1. gadolinium aluminate (GdAlO3) (No. 62), (001)-oriented surface, from the bulk band edges: ML-r2SCAN meta-GGA E_vac − E_VBM 6.72 eV
2. amorphous Si70Ta30 oxynitride with 22% N: ML-r2SCAN meta-GGA (remark: a learned potential made the glass) estimated energy gap including band tails 2.59 eV
3. Rb2P3(011) contacted by PtCoO2(01-12): ML-r2SCAN+rVV10 with HSE06 band edges (remark: this method failed a lab check) electron Schottky barrier 1.09 eV
4. Mn15Zn2Fe3Te20 (No. 123): ML-r2SCAN meta-GGA plasma frequency ωp 0.90 eV
5. tungsten (W) (No. 223), dilute Au dopant: ML-r2SCAN meta-GGA dissolution energy from the elemental solute 1.41 eV
6. SrLa2O4 (No. 62), interstitial oxygen diffusion, ion charge: -2, path: the easiest: ML-HSE06 on a learned potential's paths diffusion energy barrier 0.83 eV
7. As29Ga4Se67 glass: ML-r2SCAN+D3 (remark: a learned potential made the glass) estimated electronic gap not counting tail states 1.59 eV
8. AlHfOxNy glass (Al:Hf = 87:13, O:N = 89:11): ML-r2SCAN with HSE06's shift (remark: a learned potential made the glass; this method failed a lab check) estimated optical gap E_opt from Tauc extrapolation 5.15 eV
9. Sr2Ca7ScIr2 (No. 2): ML-r2SCAN meta-GGA estimated band gap 0.00 eV
10. BaSiSeO6 (P-31c): ML-r2SCAN meta-GGA estimated band gap 3.61 eV
11. HfSiO4(100)/InSe(0001) [P-6m2] heterostructure: ML-r2SCAN+rVV10 with HSE06 band edges valence-band offset (HfSiO4 minus InSe) -3.42 eV
12. Bi6Sr2RhPd (No. 225): ML-r2SCAN meta-GGA plasma frequency ωp 3.86 eV
13. Ru(0001) coating on SiO2(101) (α-cristobalite structure): ML-r2SCAN+rVV10 (remark: this method failed a lab check) work of separation W_sep 0.44 J m⁻²
14. MgRhAu2 (No. 123): ML-PBEsol with spin–orbit coupling room-temperature resistivity 11.3 micro-ohm cm
15. Nb3Ga4Ni6B12 (No. 65): ML-r2SCAN meta-GGA estimated band gap 0.00 eV
16. Sb3AsS4Br4 (P1), (10-1) surface: ML-r2SCAN+rVV10 surface formation energy 0.20 J m⁻²
17. Ba0.9Nd0.1O1.05/4H-SiC gate stack: ML-r2SCAN with hybrid band edges (remark: a learned potential made the glass; this method failed a lab check; 4f levels left out) conduction-band offset (Ba0.9Nd0.1O1.05 minus 4H-SiC) -0.54 eV
18. Ca3FeCu2Pd2Rh4 (No. 166): ML-r2SCAN meta-GGA formation enthalpy -0.32 eV/atom
19. CuCr2Te4 (No. 12), neutral V_Te center, Te-rich: ML-r2SCAN meta-GGA E_f 1.59 eV
20. (Sr,Tm)Ox-inserted amorphous SiO2/HfO2 (inserted cations: 75% Sr, 25% Tm): ML-r2SCAN meta-GGA (remark: a learned potential made the glass; this method failed a lab check; the HfO2 is largely crystalline) threshold voltage shift -0.974 V
21. Os(0001) coating on Li2O(110) (antifluorite structure): ML-r2SCAN+rVV10 with HSE06 band edges electron Schottky barrier 3.74 eV
22. monolayer PtS2 on AuIn2(111): ML-r2SCAN+rVV10 with HSE06 band edges (remark: this method failed a lab check) electron Schottky barrier 0.81 eV
23. epsilon-tantalum nitride (No. 189): ML-r2SCAN meta-GGA plasma frequency ωp 3.27 eV
24. amorphous Cu81Bi19 oxide: ML-r2SCAN with HSE06's shift (remark: a learned potential made the glass; this method failed a lab check) estimated optical gap E_opt from Tauc extrapolation 3.11 eV
25. indium gallium zinc oxide (ZnInGaO4) (No. 160), neutral V_Zn center, Zn-rich: ML-r2SCAN meta-GGA E_f 6.87 eV
26. MgAlCrSe4 (Imma): ML-r2SCAN and PBEsol+U static k value 12.6
27. BaCaHf2Ta4Sn2 (No. 157), (10-10)-oriented surface: ML-r2SCAN+rVV10 surface formation energy 1.40 J m⁻²
28. amorphous Al62Sb38 oxide: ML-r2SCAN meta-GGA (remark: a learned potential made the glass) estimated energy gap including band tails 3.04 eV
29. barium hexafluorostannate (BaSnF6) (No. 148), Sb_Sn center: ML-r2SCAN with HSE06 band edges (remark: further charges may be stable) (1+/0) CTL above the VBM 5.63 eV
30. KNaLaBr5 (No. 14), carriers: holes: ML-HSE06 with spin-orbit coupling where it matters, averaged at 300 K average hole effective mass (HSE06) 5.0 m₀
31. Rb3CrN3 (Cmcm), at 300 K: ML-r2SCAN meta-GGA isotopically pure lattice thermal conductivity 1.71 W/m·K
32. Ca7HgO8 (No. 225), Al_i center: an ML model of the study of a defect (r2SCAN, against HSE06's band edges) (remark: further charges may be stable) defect formation energy at mid-gap under the most favorable growth conditions 3.77 eV